# Values estimated by a neural network (not calculations)

[ML-HSE06] triclinic Cd₂Hg₄Pt₃S₁₂ (P1): high-frequency dielectric constant = 8.1